Machine-learning estimates for known or invented materials (not calculations).

ML-r²SCAN run on CdBe3Se4 (P6_3mc) finished: r2SCAN-calculated ε_inf = 5.87
ML-r2SCAN+rVV10 run on F-43m GaAs(110)/C2/c MgSiO3(010) (remark: this method failed a lab check) finished: ideal work of separation = 0.45 J m-2